Estimated by a model fitted to DFT

ML-predicted r2SCAN+rVV10 run on Cu3Al (021) on Ba2PbO4 (001) (remark: this method failed a lab check: work of separation) finished: work of separation W_sep = 1.72 J/m2
ML-predicted r2SCAN+rVV10 run on LuS (100) on KMgF3 (110) (remark: this method failed a lab check: work of separation) finished: work of separation W_sep = 1.1 J/m2
ML-predicted r2SCAN+rVV10 run on Pd2Si (10-10) on NbSi2 (10-10) finished: work of separation W_sep = 3.35 J/m2
ML-predicted r2SCAN+rVV10 run on Nb3Au (111) on Tl (10-11) finished: work of separation W_sep = 2.04 J/m2
ML-predicted r2SCAN+rVV10 run on Cu3Au (100) on Cu2ZnGeTe4 (001) (remark: this method failed a lab check: work of separation) finished: work of separation W_sep = 1.9 J/m2
ML-predicted r2SCAN+rVV10 run on NbSi2 (10-10) on LaMg3 (111) finished: work of separation W_sep = 2.79 J/m2
ML-predicted r2SCAN+rVV10 run on HfH2 (101) on Au (110) finished: work of separation W_sep = 2.55 J/m2
ML-predicted r2SCAN+rVV10 run on Pm-3m NbO(100) on Fm-3m LiBr(110) (remark: this method failed a lab check: work of separation) finished: work of separation W_sep = 0.67 J/m2
ML-predicted r2SCAN+rVV10 run on RbLaS2 (0001) on MgH2 (110) finished: work of separation W_sep = 0.22 J/m2
ML-predicted r2SCAN+rVV10 run on ScNi2 (111) on TaB2 (0001) finished: work of separation W_sep = 5.09 J/m2
ML-predicted r2SCAN+rVV10 run on YTaO4 (010) on Ta3N5 (001) finished: work of separation W_sep = 1.34 J/m2
ML-predicted r2SCAN+rVV10 run on fcc Co (111) on Pd7Se4 (010) finished: work of separation W_sep = 2.69 J/m2